Values estimated by a neural network for known or invented materials (not first-principles results).

Calculations on Fe9HfY2 (R-3m, no. 166) with ML-r2SCAN yield a plasma frequency of 3.00 eV. Calculations on CuCaAs (P4/nmm, no. 129) with ML-r2SCAN yield a plasma frequency of 0.63 eV. Calculations on WRe9Ru2Os3 (P-62m) with ML-r2SCAN yield a ħω_p (r²SCAN) of 5.08 eV. With ML-r2SCAN, we obtain for Ir4Ni3Ta (I4/mmm, no. 139) a plasma frequency of 4.04 eV. With ML-r2SCAN, we obtain for Nb3TlNiS7 (Amm2) a plasma frequency of 1.31 eV. Calculations on HgAg5SbS6 (P-31c, no. 163) with ML-r2SCAN yield a plasma frequency of 0.87 eV. With ML-r2SCAN+rVV10, we obtain for In8Ce3Te8Se10 (C2/m, no. 12) a plasma frequency of 0.57 eV. Calculations on Ca3Sb4 (Cmcm, no. 63) with ML-r2SCAN+rVV10 yield a plasma frequency of 2.45 eV. Calculations on Al2Ba3Ge2 (Pm, no. 6) with ML-r2SCAN yield a plasma frequency of 1.79 eV. Calculations on Ti2V5BRu6Rh3 (Amm2, no. 38) with ML-r2SCAN yield a plasma frequency of 2.73 eV. Calculations on Co2Rh9Ir (P4/mmm) with ML-r2SCAN yield a plasma frequency of 5.01 eV. With ML-r2SCAN, we obtain for ZrSiPt3Au (P4/mmm, no. 123) a plasma frequency of 4.29 eV. Calculations on La3Ca28Sr9 (Amm2, no. 38) with ML-r2SCAN yield a plasma frequency of 1.32 eV. Calculations on Sn2MgLa (P4/mmm, no. 123) with ML-r2SCAN yield a plasma frequency of 5.99 eV. With ML-r2SCAN, we obtain for In2Ga3Al7 (P2/m) a plasma frequency of 8.21 eV. With ML-r2SCAN, we obtain for Pt3Pd12Ni (P4/mmm, no. 123) a plasma frequency of 5.41 eV.